Task: estimate the ML-HSE06 result for an O interstitial in Cr₆In₂O₁₈P₂Pt (space group R3m, no. 160) (remark: further charges may be stable).
Answer: E(+/0) - E_VBM 0.73 eV

Task: estimate the ML-r2SCAN with HSE06 band edges result for H at an interstitial site in Ga₃O₆Sc (space group P-1, no. 2) (remark: further charges may be stable).
Answer: E(+/0) - E_VBM 4.38 eV

Q: What does ML-DD-RSH-CAM give for Cl on S's site in PtS (space group P42/m) (remark: further charges may be stable)?
A: The E(+/0) - E_VBM is 1.14 eV.

Task: estimate the ML-DD-RSH-CAM result for a F vacancy in AuFS (space group R-3, no. 148) (remark: further charges may be stable).
Answer: E(+/0) - E_VBM 1.52 eV

Q: What does ML-DD-RSH-CAM give for P on Si's site in Bi2Si2O7 (space group C2/m) (remark: further charges may be stable)?
A: The E(+/0) - E_VBM is 3.83 eV.

Q: What does ML-r2SCAN with HSE06 band edges give for Rh on Zn's site in Zn4P6ON12 (space group I-43m) (remark: further charges may be stable)?
A: The E(+/0) - E_VBM is 1.36 eV.

Task: estimate the ML-r2SCAN with HSE06 band edges result for a C-on-La antisite in C₆LaN₉ (space group Cmcm, no. 63) (remark: further charges may be stable).
Answer: E(+/0) - E_VBM 1.69 eV

Task: estimate the ML-r2SCAN with HSE06 band edges result for H at an interstitial site in Ag₂GeHgSe₄ (space group Pc, no. 7) (remark: further charges may be stable).
Answer: E(+/0) - E_VBM 0.87 eV

Task: estimate the ML-HSE06 result for a Zn-on-Ag antisite in AgAlTe₄Zn₂ (space group I-42m, no. 121) (remark: further charges may be stable).
Answer: E(+/0) - E_VBM 2.08 eV

Task: estimate the ML-HSE06 result for a Li interstitial in KLi₃S₄Si (space group P-1, no. 2) (remark: further charges may be stable).
Answer: E(+/0) - E_VBM 3.93 eV

Task: estimate the ML-r2SCAN+rVV10 with HSE06 band edges result for Sb on Ge's site in SnGe7Te8 (space group R3m) (remark: further charges may be stable).
Answer: E(+/0) - E_VBM 0.47 eV

Q: What does ML-r2SCAN with HSE06 band edges give for As at the Ga position in GaNSiSr₂ (space group P2₁/m, no. 11) (remark: further charges may be stable)?
A: The E(+/0) - E_VBM is 0.33 eV.